Estimated by a model fitted to DFT

| crystal | functional | remark | work of separation [J/m²] |
|---|---|---|---|
| TaN(10-11) [P-6m2] on tetragonal AgInS2(110) | ML-predicted r2SCAN+rVV10 | this method failed a lab check: work of separation | 3 |
| P63/mmc Tl(0001) on P-4m2 InGaSb2(100) [zincblende (110)] | ML-predicted r2SCAN+rVV10 | this method failed a lab check: work of separation | 0.6 |
| α-Pt2Si(101) on C15 PrMg2(111) | ML-predicted r2SCAN+rVV10 | - | 3.2 |
| I41/amd Sn(100) on C2/m Gd3BiO3(001) | ML-predicted r2SCAN+rVV10 | this method failed a lab check: work of separation | 0.9 |